{"formula": "ordered Cs₀.₅K₀.₅InSiO₄", "sg": "P4̄2m", "case": "(001) facet", "xc": "ML-r²SCAN", "E_vac − E_VBM [eV]": 4.42}
{"formula": "Ca(111) [Fm3̄m]/Zn₂PN₃(100) [Cmc2₁]", "xc": "ML-r2SCAN+rVV10", "remark": "this method failed a lab check", "ideal work of separation (W_sep) [J m⁻²]": 1.91}
{"formula": "RbH2S3", "sg": "P-1", "xc": "ML-r²SCAN", "estimated VBM–CBM gap [eV]": 2.54}
{"formula": "Nb₂O₅", "sg": "C2/c", "xc": "ML-r²SCAN", "conduction-band effective mass [mₑ]": 1.66}
{"formula": "SrBi₂Ta₂O₉", "sg": "Cmc2₁", "case": "Ta-site W", "xc": "ML-HSE", "remark": "further charges may be stable", "charge-state transition level (0/-) referenced to the VBM [eV]": 3.78}
{"formula": "Zr₂Ti₂Si₂Se₅", "sg": "P4/nmm", "xc": "ML-HSE", "estimated VBM–CBM gap [eV]": 0.00}
{"formula": "Mg-Lu-Hf-Si-O glass (cation ratio Mg:Lu:Hf:Si = 43:34:14:9)", "xc": "ML-r2SCAN+rVV10", "remark": "a learned potential made the glass", "density ρ [g/cc]": 6.59}
{"formula": "bilayer CuCSO3F3", "xc": "ML-r2SCAN+rVV10", "remark": "this method failed a lab check", "work of adhesion (Wad) [J m⁻²]": 0.150}
{"formula": "Al", "sg": "P6₃/mmc", "case": "Sc at infinite dilution", "xc": "ML-r²SCAN", "dissolution energy from the elemental solute [eV]": -1.16}
{"formula": "Ag(111) on MoSi2(110) (molybdenum disilicide structure)", "xc": "ML-r2SCAN+rVV10", "remark": "this method failed a lab check", "separation work [J m⁻²]": 2.15}
{"formula": "BiCu4O4", "sg": "P4/nmm", "xc": "ML-r2SCAN+rVV10", "estimated VBM–CBM gap [eV]": 0.00}
{"formula": "bilayer TiNbSe4", "xc": "ML-r2SCAN+rVV10", "remark": "this method failed a lab check", "work of adhesion (Wad) [J m⁻²]": 0.356}
{"formula": "CrB on a CdS(0001) substrate", "xc": "ML-r2SCAN with HSE06 band edges", "remark": "this method failed a lab check", "ΦBn [eV]": -0.09}
{"formula": "F-43m ZnS(100) on P213 ZrOS(110)", "xc": "ML-r2SCAN+rVV10 with HSE06 band edges", "Ev(film) - Ev(substrate) [eV]": 0.70}
{"formula": "NbMnSbC", "sg": "P-3m1", "xc": "ML-r²SCAN", "B0 [GPa]": 119}
{"formula": "SrTi2As2O", "sg": "P4/mmm", "xc": "ML-r²SCAN", "resistivity ρ at 300 K [μΩ-cm]": 71}
{"formula": "Ta14S29", "sg": "P1", "xc": "ML-HSE", "estimated VBM–CBM gap [eV]": 0.00}
{"formula": "WMo₂Au₃Mg₃", "sg": "P3̄m1", "xc": "ML-r²SCAN", "ΔEf [eV/atom]": -0.16}
{"formula": "phosphorus-tellurium-selenium-sulfur glass (30 at.% P, 18 at.% Te, 38 at.% Se and 14 at.% S)", "xc": "ML-r2SCAN+rVV10", "remark": "a learned potential made the glass", "Young's modulus [GPa]": 15.6}
{"formula": "LaMg₂(111) [Fd3̄m]/MoN(101̄1) [P6₃mc]", "xc": "ML-r2SCAN+rVV10", "remark": "this method failed a lab check", "ideal work of separation (W_sep) [J m⁻²]": 2.92}
{"formula": "amorphous Hf53Zr20Y14Si13 oxynitride with 35% N", "xc": "ML-r2SCAN+rVV10", "remark": "a learned potential made the glass", "Young's modulus [GPa]": 144}
{"formula": "MgS₁₋ₓSeₓ (x = 0.625)–InP heterointerface, coherently strained to (001)-oriented InP", "xc": "ML-HSE06 with spin–orbit coupling", "remark": "this method failed a lab check", "Ec(second layer) - Ec(first layer) [eV]": -0.83}
{"formula": "Mg3Ca4O7", "sg": "R-3m", "xc": "ML-HSE", "remark": "without LO-TO splitting", "highest Γ-point phonon frequency [1/cm]": 604}
{"formula": "ZnCo2Ni2PdF12", "sg": "P-31c", "xc": "ML-r2SCAN+U+rVV10", "remark": "without LO-TO splitting", "highest Γ-point phonon frequency [1/cm]": 520}